ML-r2SCAN+D3 gives amorphous Si21Ga18S47Se14 (remark: a learned potential made the glass) a predicted gap without tail states of 2.40 eV.

ML-HSE06 gives amorphous aluminum silicon titanium oxide (Al0.57Si0.36Ti0.07O1.715) (remark: a learned potential made the glass) a predicted gap with tail states of 4.58 eV.

ML-r2SCAN predicts that amorphous silicon aluminum lanthanum oxide (Si0.65Al0.29La0.06O1.825) (remark: a learned potential made the glass) has a predicted gap with tail states of 4.39 eV.

ML-HSE06 gives amorphous Te-As-Ge-Se (21 at.% As, 15 at.% Ge and 13 at.% Se, balance Te) (remark: a learned potential made the glass) a predicted gap without tail states of 1.47 eV.

ML-r2SCAN predicts that amorphous silicon yttrium lanthanum oxide (Si0.5Y0.31La0.19O1.75) (remark: a learned potential made the glass) has a predicted gap with tail states of 4.57 eV.

ML-r2SCAN predicts that amorphous magnesium aluminum silicon oxide (Mg0.49Al0.35Si0.16O1.335) (remark: a learned potential made the glass) has a predicted gap with tail states of 3.88 eV.

ML-HSE06 gives amorphous S-Si-Sb (41 at.% Si and 8 at.% Sb, balance S) (remark: a learned potential made the glass) a predicted gap without tail states of 2.66 eV.

ML-r2SCAN gives amorphous AlSiON (27.9 at.% Al, 13.8 at.% Si, 36.2 at.% O and 22.2 at.% N) (remark: a learned potential made the glass) a predicted gap with tail states of 3.25 eV.